{"formula": "Cs2CoGeO4", "sg": "Cmc21", "xc": "ML-r2SCAN+U and HSE06", "k²_max (thickness-shear mode) [%]": 0.4}
{"formula": "orthorhombic CaO2", "sg": "Cmcm", "xc": "ML-r²SCAN", "hole DOS mass m_dh [m₀]": 3.26}